KNbO₃/Sr₀.₅Pb₀.₅Zr₀.₅Ge₀.₅O₃ heterojunction, strained to SrTiO₃ (001) / an ML model of a dielectric-dependent hybrid+SOC (remark: this method failed a lab check) / VBM of the first layer relative to the second layer -0.95 eV